Estimates from a network trained on simulations for possibly hypothetical materials.

[ML-r²SCAN] Ru3TaTi2 (P4/mmm, no. 123): shear elastic modulus = 108 GPa
[ML-r2SCAN+rVV10] amorphous Hf74Mo26 oxynitride with 5% N (remark: a learned potential made the glass): formation energy E_f = -3.2 eV/atom